{"formula": "trigonal Sr3Ga2Pt4O14", "sg": "P321, #150", "xc": "ML-r2SCAN", "upper limit of the phonon spectrum [cm⁻¹]": 720}
{"formula": "Ba3CuO4", "sg": "R-3c", "xc": "ML-r2SCAN", "upper limit of the phonon spectrum [cm⁻¹]": 537}